ML-r2SCAN with HSE06 band edges predicts that V_Mo in triclinic NiMoO4 [P-1, No. 2] (remark: further charges may be stable) has a transition level above valence band (+1/0) of 1.42 eV.
ML-HSE06 gives N_O in cubic K3OI [Pm-3m, No. 221] (remark: further charges may be stable) a transition level above valence band (+1/0) of 0.90 eV.
ML-r2SCAN with HSE06 band edges predicts that Zr on Yb's site in SrYb2O4 [Pnma] (remark: further charges may be stable) has a transition level above valence band (+1/0) of 3.80 eV.
ML-r2SCAN with HSE06 band edges predicts that Si_Al in monoclinic GaAl2P3 [Cc, No. 9] (remark: further charges may be stable) has a transition level above valence band (+1/0) of 2.23 eV.
ML-DD-RSH-CAM predicts that Se_In in orthorhombic CdInPSe [Pmn2_1, No. 31] (remark: further charges may be stable) has a transition level above valence band (+1/0) of 0.95 eV.
ML-r2SCAN with HSE06 band edges predicts that V_O in orthorhombic Ra2Ta2O7 [Cmcm, No. 63] (remark: further charges may be stable) has a transition level above valence band (+1/0) of 4.18 eV.
ML-HSE06 predicts that V_As in monoclinic Sr3Al2As4 [C2/c, No. 15] (remark: further charges may be stable) has a transition level above valence band (+1/0) of 1.14 eV.
ML-HSE06 predicts that F_O in orthorhombic Sr2In2O5 [Ima2, No. 46] (remark: further charges may be stable) has a transition level above valence band (+1/0) of 2.31 eV.
ML-HSE06 predicts that Cr on In's site in InAl7N8 [Cm] (remark: further charges may be stable) has a transition level above valence band (+1/0) of 2.48 eV.
ML-r2SCAN+rVV10 with HSE06 band edges gives Se_P in orthorhombic ordered InAs0.25P0.75 [Amm2, No. 38] (remark: further charges may be stable) a transition level above valence band (+1/0) of 1.09 eV.
ML-HSE06 gives Mn_Zr in orthorhombic Zr2WO4(PO4)2 [Pbcn, No. 60] (remark: further charges may be stable) a transition level above valence band (+1/0) of 0.32 eV.
ML-r2SCAN with HSE06 band edges gives interstitial O in ScCrO3 [R3c] (remark: further charges may be stable) a transition level above valence band (+1/0) of 0.79 eV.